Machine-learning estimates, not calculations

The Sn_Si-K_i complex in α-quartz SiO2 was studied in ML-predicted HSE06, where its charge-conserving binding energy for Sn_Si(0) + K_i(+1) → Sn_Si–K_i(+1) equals 0.22 eV.
A vacancy of Si next to interstitial Cr in 3C-SiC was studied in surrogate HSE06, where its binding energy (positive if they attract) (between neutral defects) equals 4.67 eV.
The nearest-neighbour configuration of Y at a site normally held by Mg and H at an interstitial site in MgO (Fm-3m) was studied in estimated HSE06, where its Fermi-level-dependent binding energy at the conduction band's bottom equals 0.97 eV.
Within ML-predicted HSE06, beryllium in place of one gallium atom next to strontium on the gallium site in zinc-blende GaP (F-43m) is found to have a reaction energy gain for Be_Ga(-1) + Sr_Ga(0) → Be_Ga–Sr_Ga(-1) of 0.5 eV.